Estimated by a model fitted to DFT

We ran ML-predicted DFT-HSE06 on a tungsten-for-lanthanum substitution next to interstitial oxygen (W_La–O_i) in hexagonal lanthanum oxide [P-3m1, No. 164] and found that its binding energy of the complex (neutral defects, isolated defects minus complex) is 3.8 eV. We ran ML-predicted DFT-HSE06 on a strontium-for-titanium substitution next to interstitial beryllium (Sr_Ti–Be_i) in rutile titanium dioxide [P42/mnm, No. 136] and found that its binding energy of the complex (E_F = E_v + E_g/2, isolated defects minus complex) is 0.28 eV. We ran ML-estimated DFT-HSE06 on interstitial lithium next to interstitial sodium (Li_i–Na_i) in silicon and found that its binding energy of the complex (n-type limit, E_F = E_c, isolated defects minus complex) is 0 eV. When Ag on Al's site next to Hf on Al's site in alpha-Al2O3 [R-3c] is calculated with estimated DFT-HSE06, the binding energy of the complex (E_F = E_v + E_g/2, isolated defects minus complex) is 1.3 eV. When a hafnium vacancy defect next to interstitial oxygen (v_Hf–O_i) in monoclinic hafnium oxide is calculated with surrogate DFT-HSE06, the binding energy of the complex (v_Hf (q = -4) + O_i (q = 0) → (v_Hf-O_i) (q = -4), isolated defects minus complex) is 1.27 eV. When a selenium-for-oxygen substitution next to interstitial nitrogen (Se_O–N_i) in cubic indium oxide is calculated with surrogate DFT-HSE06, the binding energy of the complex (E_F = E_v + E_g/2, isolated defects minus complex) is -0.03 eV. When Ti on C's site next to interstitial Cr in 3C-SiC [F-43m] is calculated with surrogate DFT-HSE06, the binding energy of the complex (E_F = E_v + E_g/2, isolated defects minus complex) is 0.86 eV. We ran estimated DFT-HSE06 on an indium-for-silicon substitution next to an oxygen-for-nitrogen substitution (In_Si–O_N) in beta-silicon nitride and found that its binding energy of the complex (In_Si (q = -1) + O_N (q = -1) → (In_Si-O_N) (q = -2), isolated defects minus complex) is 0.2 eV. We ran ML-estimated DFT-HSE06 on interstitial beryllium next to interstitial nickel (Be_i–Ni_i) in cubic boron nitride and found that its binding energy of the complex (Be_i (q = +2) + Ni_i (q = +1) → (Be_i-Ni_i) (q = +3), isolated defects minus complex) is -1.33 eV. When a calcium-for-hafnium substitution next to a scandium-for-hafnium substitution (Ca_Hf–Sc_Hf) in ordered Hf0.5Zr0.5O2 [Pc, No. 7] (ordered alloy) is calculated with ML-DFT-HSE06, the binding energy of the complex (Ca_Hf (q = 0) + Sc_Hf (q = +1) → (Ca_Hf-Sc_Hf) (q = +1), isolated defects minus complex) is 0.98 eV. When Re on Ga's site next to interstitial Cr in β-Ga2O3 [C2/m] is calculated with ML-DFT-HSE06, the binding energy of the complex (neutral defects, isolated defects minus complex) is 0.83 eV. When a calcium-for-silicon substitution next to a hafnium-for-silicon substitution (Ca_Si–Hf_Si) in quartz (silica) [P3221, No. 154] is calculated with ML-DFT-HSE06, the binding energy of the complex (Ca_Si (q = -1) + Hf_Si (q = 0) → (Ca_Si-Hf_Si) (q = -1), isolated defects minus complex) is 0.51 eV. We ran estimated DFT-HSE06 on C on F's site next to In on Ca's site in CaF2 [Fm-3m] and found that its binding energy of the complex (n-type limit, E_F = E_c, isolated defects minus complex) is 0.13 eV. When a silicon-for-tin substitution next to a zinc-for-tin substitution (Si_Sn–Zn_Sn) in alpha-tin monoxide is calculated with surrogate DFT-HSE06, the binding energy of the complex (n-type limit, E_F = E_c, isolated defects minus complex) is 0.07 eV. When In on Ga's site next to In on Ga's site in zinc-blende GaP [F-43m] is calculated with estimated DFT-HSE06, the binding energy of the complex (n-type limit, E_F = E_c, isolated defects minus complex) is 0 eV. We ran ML-DFT-HSE06 on a tungsten-for-silicon substitution next to interstitial hydrogen (W_Si–H_i) in disilicon dinitride oxide [Cmc21, No. 36] and found that its binding energy of the complex (W_Si (q = -1) + H_i (q = -1) → (W_Si-H_i) (q = -2), isolated defects minus complex) is 0.06 eV. When a silicon-for-arsenic substitution next to interstitial carbon (Si_As–C_i) in gallium arsenide is calculated with surrogate DFT-HSE06, the binding energy of the complex (Si_As (q = -1) + C_i (q = +2) → (Si_As-C_i) (q = +1), isolated defects minus complex) is 1.5 eV. We ran surrogate DFT-HSE06 on a platinum-for-germanium substitution next to interstitial vanadium in zinc blende Si0.5Ge0.5 (ordered alloy) and found that its binding energy of the complex (p-type limit, E_F = E_v, isolated defects minus complex) is 0.6 eV. We ran surrogate DFT-HSE06 on a silver-for-zinc substitution next to a zirconium-for-zinc substitution (Ag_Zn–Zr_Zn) in zinc oxide and found that its binding energy of the complex (Ag_Zn (q = -1) + Zr_Zn (q = +2) → (Ag_Zn-Zr_Zn) (q = +1), isolated defects minus complex) is 1.06 eV. When a hafnium-for-germanium substitution next to an indium-for-germanium substitution (Hf_Ge–In_Ge) in hexagonal germanium dioxide is calculated with surrogate DFT-HSE06, the binding energy of the complex (Hf_Ge (q = 0) + In_Ge (q = +1) → (Hf_Ge-In_Ge) (q = +1), isolated defects minus complex) is 0.42 eV. We ran surrogate DFT-HSE06 on a germanium-for-yttrium substitution next to a lutetium-for-yttrium substitution (Ge_Y–Lu_Y) in bixbyite yttrium oxide and found that its binding energy of the complex (Ge_Y (q = +1) + Lu_Y (q = 0) → (Ge_Y-Lu_Y) (q = +1), isolated defects minus complex) is 0.15 eV. We ran surrogate DFT-HSE06 on a carbon-for-nitrogen substitution next to a silicon-for-nitrogen substitution (C_N–Si_N) in aluminum nitride and found that its binding energy of the complex (E_F = E_v + E_g/2, isolated defects minus complex) is 0.76 eV. We ran ML-DFT-HSE06 on a calcium-for-aluminum substitution next to interstitial sodium (Ca_Al–Na_i) in rhombohedral lanthanum aluminate and found that its binding energy of the complex (E_F = E_v + E_g/2, isolated defects minus complex) is 0.29 eV. We ran surrogate DFT-HSE06 on In on Ga's site next to Sn on Ga's site in wurtzite GaN [P63mc] and found that its binding energy of the complex (In_Ga (q = 0) + Sn_Ga (q = +1) → (In_Ga-Sn_Ga) (q = +1), isolated defects minus complex) is -0.02 eV.